{"compound": "Cu(111) on ZnAl2O4(001) (spinel structure)", "method": "ML-r²SCAN+rVV10", "remark": "this method failed a lab check", "interface separation energy [J m⁻²]": 0.9}
{"compound": "BL La2AsBr2", "method": "ML-r²SCAN+rVV10", "remark": "this method failed a lab check", "separation energy per unit area [J m⁻²]": 0.20}
{"compound": "I-42d CuAlSe2(110) on P3121 AlPO4(10-10)", "method": "ML-r²SCAN+rVV10 with HSE06 band edges", "VBO (CuAlSe2 − AlPO4) [eV]": 5.0}
{"compound": "BaGe0.5Ti0.5O3/AgSb0.25Nb0.75O3 interface grown on BaHf0.75Ti0.25O3(001)", "method": "an ML model of a dielectric-dependent hybrid + spin-orbit coupling", "remark": "this method failed a lab check", "CBO (AgNb0.75Sb0.25O3 − BaTi0.5Ge0.5O3) [eV]": -1.0}
{"compound": "CsAg2NbTe4", "space_group": "C2", "system": "temperature: 300", "method": "ML-r²SCAN+rVV10", "isotope-pure κ_ph at T = 300 K, averaged over directions (BTE, r2SCAN) [W/(m·K)]": 0.4}
{"compound": "amorphous Ta0.59Al0.28Y0.13O2.09", "method": "ML-r²SCAN with HSE06's shift", "remark": "a learned potential made the glass; this method failed a lab check", "predicted Tauc optical gap [eV]": 4.9}
{"compound": "NASICON-type KZr2(AsO4)3", "method": "ML-HSE06", "ε_inf": 2.8}
{"compound": "ScSi/In2AsP(001) Schottky contact", "method": "ML-r²SCAN", "interfacial energy [J m⁻²]": -0.3}
{"compound": "glassy silicon strontium tantalum oxynitride (Sr/(Si+Sr+Ta) = 0.24, Ta/(Si+Sr+Ta) = 0.14, N/(N+O) = 0.29)", "method": "ML-r²SCAN", "remark": "a learned potential made the glass", "formation energy E_f [eV/atom]": -2.4}
{"compound": "Sr5Bi2Te8", "space_group": "P-3m1", "system": "(0001) facet", "method": "ML-r²SCAN+rVV10", "E_vac − E_VBM [eV]": 5.9}
{"compound": "rock-salt KI(100)/orthorhombic InVO4(011) interface", "method": "ML-r²SCAN+rVV10 with HSE06 band edges", "VBO (KI − InVO4) [eV]": 1.6}
{"compound": "NbNi3/CdSe(0001) Schottky contact", "method": "ML-r²SCAN", "interfacial energy [J m⁻²]": 1.0}